Machine-learning estimates, not calculations

surrogate r²SCAN+rVV10 run on I-4 Ti3Ge(110) on Pm-3m PdCu3(110) finished: work of separation per unit area = 3.6 J m⁻²
surrogate r²SCAN+rVV10 run on orthorhombic Zr3AlN(001)/cubic Ir(110) finished: work of separation per unit area = 5.5 J m⁻²
surrogate r²SCAN+rVV10 run on RuAl(110) deposited on ruthenium diboride-type RuB2(110) (remark: this method has passed no lab check, and failed one on pairs that react) finished: interface separation energy = 4.3 J m⁻²
surrogate r²SCAN+rVV10 run on cubic CoSi2(110)/cubic Pd(100) finished: work of separation per unit area = 4.3 J m⁻²
surrogate r²SCAN+rVV10 run on trigonal Si3N4(10-10)/cubic BP(110) finished: work of separation per unit area = 3.4 J m⁻²
surrogate r²SCAN+rVV10 run on P63/mmc Zr(10-10) on I4/mcm Ir3Si(101) finished: work of separation per unit area = 5.5 J m⁻²
surrogate r²SCAN+rVV10 run on cubic InSb(100)/orthorhombic RbO(011) finished: work of separation per unit area = 0.3 J m⁻²
surrogate r²SCAN+rVV10 run on tetragonal Ni2B(101)/tetragonal Sn(110) finished: work of separation per unit area = 2.8 J m⁻²